Within ML-r²SCAN+rVV10, CuZn (110)/ThH2-type Pt2Si (112) (remark: this method failed a lab check) is found to have a work of separation of 2.97 J/m².
Fe (110)/rhombohedral oxyfluoride-type YOF (0001) was studied in ML-r²SCAN+rVV10 (remark: this method failed a lab check), where its work of separation equals 0.56 J/m².
Mg (0001)/orthorhombic perovskite-type CaTiO3 (100) was studied in ML-r²SCAN+rVV10 (remark: this method failed a lab check), where its work of separation equals 1.10 J/m².
Within ML-r²SCAN+rVV10, Co(0001) on TiAl-ended Ti3AlC(001) (antiperovskite structure) (remark: this method failed a lab check) is found to have a work of separation of 3.67 J/m².
Within ML-r²SCAN+rVV10, Bi (0001)/rhombohedral perovskite-type LaAlO3 (10−10) (remark: this method failed a lab check) is found to have a work of separation of 0.35 J/m².
Na (110)/wurtzite-type BeO (11−20) was studied in ML-r²SCAN+rVV10 (remark: this method failed a lab check), where its work of separation equals 0.29 J/m².
Sc (0001)/rock salt-type NbC (001) was studied in ML-r²SCAN+rVV10 (remark: this method failed a lab check), where its work of separation equals 3.31 J/m².
Within ML-r²SCAN+rVV10, CuAu (101)/orthorhombic perovskite-type LaGaO3 (010) (remark: this method failed a lab check) is found to have a work of separation of 1.67 J/m².